Estimated by a model fitted to DFT

[surrogate HSE06] monoclinic HfO2 [P21/c], C_O–Cd_Hf complex: E_bind (positive means attraction) for Fermi level at the host's own trapped hole's level = 1.38 eV